Compound & Method & Remark & Work of separation [J/m2] \\
\hline
TiN(001) on Pd-ended PdCoO2(0001) (delafossite structure) & ML-r2SCAN+rVV10 & this method failed a lab check & 3.55 \\
Pt3Sn(111) deposited on wurtzite-structured ZnO(10−10) & ML-r2SCAN+rVV10 & this method failed a lab check & 1.61 \\
Ag(001) on Sr-ended SrVO3(001) (cubic perovskite structure) & ML-r2SCAN+rVV10 & this method failed a lab check & 0.87 \\
Sn(100) deposited on rock salt-structured LiF(110) & ML-r2SCAN+rVV10 & this method failed a lab check & 0.34 \\
V(110) deposited on matlockite-structured LaOCl(001) & ML-r2SCAN+rVV10 & this method failed a lab check & 0.88 \\
Ta(110) on Pd-ended PdCoO2(0001) (delafossite structure) & ML-r2SCAN+rVV10 & this method failed a lab check & 6.04 \\
Pt(001) deposited on lithium metasilicate-structured Li2SiO3(100) & ML-r2SCAN+rVV10 & this method failed a lab check & 0.71 \\
Sn(100) deposited on niobium monoxide-structured NbO(110) & ML-r2SCAN+rVV10 & this method failed a lab check & 2.21 \\